Fm-3m TiN(100)/Pbcn AlTaO4(010) by ML-r2SCAN+rVV10 with HSE06 band edges (remark: this method failed a lab check) => electron Schottky barrier 0.48 eV
Fm-3m Al(100) on P4/nmm LaOF(001) by ML-r2SCAN+rVV10 with HSE06 band edges (remark: this method failed a lab check) => electron Schottky barrier 2.45 eV
Fm-3m TaN(100)/P6_3mc CdBr2(0001) [4H polytype] by ML-r2SCAN+rVV10 with HSE06 band edges (remark: this method failed a lab check) => electron Schottky barrier -0.04 eV
Fm-3m Pd(110)/Pnma YScO3(001), coincidence cell 2 by ML-r2SCAN+rVV10 with HSE06 band edges (remark: this method failed a lab check) => electron Schottky barrier 3.96 eV
P63/mmc Mo2GaC(0001) on P21/c As2Se3(010) by ML-r2SCAN+rVV10 with HSE06 band edges (remark: this method failed a lab check) => electron Schottky barrier 1.25 eV
P-31c Ti3O(0001)/F-43m AlSb(111)A, coincidence cell 2 by ML-r2SCAN+rVV10 with HSE06 band edges (remark: this method failed a lab check) => electron Schottky barrier 0.83 eV
P4/mbm Hf3Ge2(100)/Fm-3m CaF2(111), coincidence cell 2 by ML-r2SCAN+rVV10 with HSE06 band edges (remark: this method failed a lab check) => electron Schottky barrier 2.10 eV
I4/mcm CoSn2(110) on F-43m CdSe(100) by ML-r2SCAN+rVV10 with HSE06 band edges (remark: this method failed a lab check) => electron Schottky barrier 0.22 eV
Fm-3m Co2FeGa(111)/Pnma GeSe(100) by ML-r2SCAN+rVV10 with HSE06 band edges (remark: this method failed a lab check) => electron Schottky barrier 0.37 eV
P6_3/mmc AuSn(10-10)/Fm-3m NaCl(100) by ML-r2SCAN+rVV10 with HSE06 band edges (remark: this method failed a lab check) => electron Schottky barrier 3.10 eV
Ibam V6Si5(010)/R-3m KNdS2(10-14) by ML-r2SCAN+rVV10 with HSE06 band edges (remark: this method failed a lab check; 4f levels left out) => electron Schottky barrier 0.62 eV
Fm-3m ScS(100)/Fm-3m HfO2(110) by ML-r2SCAN+rVV10 with HSE06 band edges (remark: this method failed a lab check) => electron Schottky barrier 0.81 eV
Pm-3m PrCd(110)/P-3m1 CaCd2As2(0001) by ML-r2SCAN+rVV10 with HSE06 band edges (remark: this method failed a lab check; 4f levels left out) => electron Schottky barrier 0.40 eV
P6_3/mmc Sr(0001)/Pnma PrScO3(001) by ML-r2SCAN+rVV10 with HSE06 band edges (remark: this method failed a lab check; 4f levels left out) => electron Schottky barrier 1.66 eV
Pm-3m SmRh(100)/Fm-3m CsF(100) by ML-r2SCAN+rVV10 with HSE06 band edges (remark: this method failed a lab check; 4f levels left out) => electron Schottky barrier 1.46 eV
Pm-3m FeNi3(110)/R-3m Ba3As2O8(0001) by ML-r2SCAN+rVV10 with HSE06 band edges (remark: this method failed a lab check) => electron Schottky barrier 1.58 eV
Fm-3m Au(100) on P63mc PbI2(0001) [4H polytype] by ML-r2SCAN+rVV10 with HSE06 band edges (remark: this method failed a lab check) => electron Schottky barrier 0.00 eV
P6_3/mmc Mg(10-11)/Pbam PbZrO3(011) by ML-r2SCAN+rVV10 with HSE06 band edges (remark: this method failed a lab check) => electron Schottky barrier 0.40 eV
P6_3/mmc Pt2Si3(0001)/I4/mmm Rb2CaH4(001) by ML-r2SCAN+rVV10 with HSE06 band edges (remark: this method failed a lab check) => electron Schottky barrier 1.05 eV
C2/m CuAl(11-2) on P63/m Sr3GaN3(0001) by ML-r2SCAN+rVV10 with HSE06 band edges (remark: this method failed a lab check) => electron Schottky barrier -0.48 eV
P213 PdGa(100) on F-43m CdS(110) by ML-r2SCAN+rVV10 with HSE06 band edges (remark: this method failed a lab check) => electron Schottky barrier 0.43 eV
I4_1md TaAs(103)/P6_3/mmc MoSe2(0001) by ML-r2SCAN+rVV10 with HSE06 band edges (remark: this method failed a lab check) => electron Schottky barrier 0.71 eV
Cmmm Nb5B6(010)/Pnma GeS(100) by ML-r2SCAN+rVV10 with HSE06 band edges (remark: this method failed a lab check) => electron Schottky barrier 0.51 eV
Cmcm ZrGe2(010)/I-42d AgInS2(110) by ML-r2SCAN+rVV10 with HSE06 band edges (remark: this method failed a lab check) => electron Schottky barrier 0.03 eV